Neural-network predictions for known or invented materials (not simulated directly).

| Formula | Space group | Method | Remark | Estimated band gap [eV] |
|---|---|---|---|---|
| monoclinic (GaH3TaH)Ga5·2H2O | #14 | ML-HSE06+D3 | - | 0.29 |
| trigonal Ag3Tl3Sc2F12 | #163 | ML-HSE06 | - | 4.33 |
| monoclinic CrYF6 | #12 | ML-HSE06 | - | 5.68 |
| monoclinic Nb2Y5O12 | #12 | ML-HSE06 | - | 1.43 |
| triclinic Hg3ZnCs3Te3S3 | #2 | ML-HSE06 | - | 1.36 |
| rhombohedral NdBO3 | #167 | ML-HSE06 | 4f levels left out | 6.47 |
| tetragonal MgCs2O2 | #139 | ML-HSE06 | - | 3.52 |
| tetragonal NiZn2Y | #123 | ML-HSE06 | - | 0.00 |